Estimates for ideal, clean interfaces

a Sc2C (0001)/TiRu (111) junction was studied in ML-predicted r²SCAN+rVV10, where its work of separation (WoS) equals 3.5 J/m^2. a Ni (110)/TiC (100) junction was studied in ML-predicted r²SCAN+rVV10, where its work of separation (WoS) equals 3 J/m^2. Within ML-predicted r²SCAN+rVV10, a RuO2 (110)/Ti5Se4 (110) junction is found to have a work of separation (WoS) of 2.4 J/m^2. Within ML-predicted r²SCAN+rVV10, a Pd2Si (0001)/Ar (111) junction (remark: this method failed a lab check: work of separation) is found to have a work of separation (WoS) of 0.2 J/m^2. Within ML-predicted r²SCAN+rVV10, a cubic NbN (100)/TaB2 (10-12) junction is found to have a work of separation (WoS) of 4 J/m^2. corundum-structured In2O3 (11−20) with a Sc (0001) overlayer was studied in ML-predicted r²SCAN+rVV10 (remark: this method failed a lab check: a work of adhesion's change between two substrates), where its interfacial cleavage energy equals 5.8 J/m^2. Within ML-predicted r²SCAN+rVV10, a hexagonal NbN (10-11)/BaSiN2 (010) junction (remark: this method failed a lab check: work of separation) is found to have a work of separation (WoS) of 0.5 J/m^2. P-1 Nb2Se9(001) on R-3m NaInSe2(10-14) was studied in ML-predicted r²SCAN+rVV10, where its work of separation (WoS) equals 0.3 J/m^2.